Estimates, from a fitted model

For each compound: ML-estimated bulk modulus [GPa]; ML-estimated volume per atom V₀ [Å³ per atom]; ML-estimated thermal conductivity κ [W/(m K)]; ML-estimated Vickers hardness H_V [GPa]
Co$_{0.505}$Zn$_{0.505}$Se = 56, 22, 4.92, 2.27
Ge$_5$SeS$_4$ = 38, 21, 1.43, 1.49
Mg0.65Fe1.35SiO4 = 140, 10.5, 2.98, 7.9
Ba(TeSe3)2 = 23, 30, 0.56, 1.23
Zn$_{0.8}$Fe$_{0.2}$Se [F$\bar{4}$3m, #216] = 60, 23, 3.90, 1.86
Co$_2$LaO$_5$ = 150, 11.7, 3.50, 8.5
RbSb(ZrO$_3$)$_2$ = 90, 15.3, 1.73, 6.1
EuGe2 = 54, 23, 8.1, 2.27
ZnHg3 = 35, 22, 27.4, 0.55
SrZnAsI [P4/nmm] = 35, 29, 1.15, 2.28
V3Os0.5Ru0.5 = 230, 13.7, 27.0, 8.3
GdGePt$_2$ = 140, 18.5, 11.1, 4.41
GdIr$_5$ = 230, 17.1, 22.2, 5.3
PHg$_{0.9408}$Cd$_{0.0392}$ = 48, 22, 1.47, 2.14
ZrP$_2$S$_7$ [Pbca, #61] = 18, 24, 2.22, 1.70
La$_3$AgH$_{10}$ = 60, 11.4, 3.70, 3.55
YbSn$_2$Sb$_2$ = 50, 28, 11.7, 2.29
LaPb12Ru4 = 71, 25, 4.24, 2.13
Zn2NBr0.44Cl0.56 = 73, 17.5, 3.33, 3.09
CaCu$_2$O$_6$Y = 130, 11.8, 3.60, 8.0
K$_{0.3}$Li$_{1.7}$MgC$_2$O$_6$ = 65, 9.9, 3.03, 3.58
Y$_{0.99}$La$_{0.01}$As$_{0.994}$P$_{0.006}$O$_4$ = 140, 13.0, 9.8, 6.2
YCo2B2C = 190, 10.9, 25.3, 11.0
Ba$_2$Si$_8$N$_6$O$_9$ = 100, 12.8, 5.1, 12.4
Ge$_5$Te$_4$S = 37, 26, 1.03, 1.20
MnTe$_4$ = 28, 31, 1.34, 1.25
PdLiO$_2$ = 90, 10.4, 9.0, 5.5
MgTi2Se5 = 58, 22, 1.18, 2.29
NdFeAsO$_{0.9}$F$_{0.1}$ = 100, 17.0, 3.18, 4.99
NbGeRu = 210, 15.2, 6.3, 8.0
ZrH$_4$ = 80, 7.8, 14.0, 5.5
Ga$_3$Se$_4$ = 44, 25, 1.98, 3.78